Machine-learning estimates, not calculations

ML-HSE06 run on bixbyite Y2O3, Hf interstitial in the +4 charge state finished: kinetic barrier to long-range diffusion = 1.98 eV
ML-predicted HSE06 run on 4H-SiC (P63mc), Ge_Si-Mn_C complex finished: pair binding energy (Ge_Si(0) + Mn_C(+3) → Ge_Si–Mn_C(+3)) = 0.18 eV
ML-predicted HSE06 run on diamond-cubic Ge (Fd-3m), Ga on Ge's site next to interstitial Cu finished: binding energy (positive if they attract) (Ga_Ge(-1) + Cu_i(+1) → Ga_Ge–Cu_i(0)) = 0.41 eV
surrogate HSE06 run on β-Si3N4, Al on Si's site next to interstitial Fe (remark: shallow levels aren't counted) finished: transition level above valence band (+2/+1) = 0.6 eV
ML-HSE06 run on zinc-blende ZnS, Zn vacancy beside Ga on the Zn site (remark: shallow levels aren't counted) finished: thermodynamic +1/-1 level above the valence band = 0.59 eV
ML-HSE06 run on hexagonal La2O3, Ge on La's site next to N on O's site finished: binding energy associated with Ge_La(+1) + N_O(+2) → Ge_La–N_O(+3) = 1.02 eV
ML-HSE06 run on bixbyite In2O3, Mn substituting for In and a single O interstitial on neighbouring sites finished: stabilization energy of the pair in Mn_In(0) + O_i(0) → Mn_In–O_i(0) = 0.73 eV
ML-HSE06 run on bixbyite Sc2O3, C_Sc substitution paired with Mg substituting for Sc finished: neutral complex dissociation energy = 4.59 eV
ML-estimated r2SCAN run on MgO, Mn_Mg-V_Mg pair [0], rock-salt finished: migration barrier = 2.7 eV
surrogate HSE06 run on HfZrO4 (Pc), complex of the Al-on-Hf substitution and the In-on-Zr substitution at nearest-neighbour separation, an ordered alloy (remark: shallow levels aren't counted) finished: 0/-2 thermodynamic level (from VBM) = 1.44 eV
ML-predicted HSE06 run on α-quartz SiO2, V_Si-H_i complex (remark: shallow levels aren't counted) finished: transition level above valence band (0/-1) = 3.12 eV
surrogate HSE06 run on InGaZnO4 (P2/m), nearest-neighbour configuration of Mg on the Ga sublattice and a single Fe atom replacing Zn, an ordered alloy finished: complex binding energy for total charge -1 = 0.04 eV
ML-predicted r2SCAN run on zinc-blende InP, Al on the In site paired with a In vacancy in charge state -3 finished: migration energy = 2.26 eV
estimated HSE06 run on monoclinic HfO2, complex of Sn on the Hf site and an extra, interstitial C atom finished: binding energy in the neutral charge state = 0.42 eV
ML-predicted HSE06 run on diamond cubic Si (Fd-3m), Cu_i-Na_i complex finished: charge-neutral pair binding energy = 0.37 eV
estimated HSE06 run on wurtzite ZnO (P63mc), fluorine atom at an interstitial site beside yttrium at a zinc site finished: binding energy associated with Y_Zn(+1) + F_i(-1) → Y_Zn–F_i(0) = 1.04 eV
surrogate HSE06 run on monoclinic ZrO2, Mg on Zr's site next to interstitial Cl (remark: shallow levels aren't counted) finished: position of the -1/-2 level above the VBM = 2.93 eV
ML-estimated HSE06 run on zinc-blende SiGe (F-43m), nearest-neighbor pair of interstitial Cu and Pd at a Ge site, an ordered alloy finished: binding energy of the pair in charge state -1 = 1.13 eV
ML-predicted HSE06 run on β-Ga2O3 (C2/m), complex of Na in place of one Ga atom and substitutional Zr on the Ga sublattice finished: reaction energy gain for Na_Ga(0) + Zr_Ga(+1) → Na_Ga–Zr_Ga(+1) = 0.29 eV
estimated HSE06 run on wurtzite GaN, Ta substituting for Ga as a nearest neighbour of an empty Ga lattice site (remark: shallow levels aren't counted) finished: energy of the +2/+1 transition above the valence band top = 0.34 eV
ML-predicted HSE06 run on zinc-blende GaAs, nearest-neighbor pair of interstitial Li and substitutional Nb on the Ga sublattice finished: energy released by the reaction Nb_Ga(+1) + Li_i(+1) → Nb_Ga–Li_i(+2) = -0.22 eV
ML-estimated HSE06 run on diamond, Ni interstitial as a nearest neighbour of a single S atom replacing C (remark: shallow levels aren't counted) finished: +2/+1 ionization level above the VBM = 1.15 eV
ML-estimated HSE06 run on h-BN (P63/mmc), F occupying one N site next to the Be-on-B substitution finished: energy released by the reaction Be_B(-1) + F_N(0) → Be_B–F_N(-1) = 1.46 eV
surrogate HSE06 run on θ-Al2O3, complex of a Cd_Al substitution and W at an Al site finished: binding energy of the complex formed via Cd_Al(-1) + W_Al(+1) → Cd_Al–W_Al(0) = 0.59 eV
ML-predicted HSE06 run on rutile TiO2, single F atom replacing O and one In atom in place of a host Ti atom on neighbouring sites finished: complex binding energy, F_O(0) + In_Ti(-1) → F_O–In_Ti(-1) = 0.13 eV
ML-predicted HSE06 run on BAs, -2 state of O interstitial, zinc-blende finished: activation energy for migration = 1.83 eV
estimated HSE06 run on wurtzite AlN, nearest-neighbour configuration of the Ga-on-Al substitution and C substituting for Al (remark: shallow levels aren't counted) finished: -1/-3 charge-state transition energy above the VBM = 5 eV
surrogate r2SCAN run on TaC (Fm-3m), Ta-site In with an adjacent Ta vacancy, rock-salt finished: rate-limiting migration barrier = 5.06 eV
ML-predicted HSE06 run on bulk 2H-WS2, Ga on W's site next to Se on S's site finished: binding energy evaluated at mid-gap = 0 eV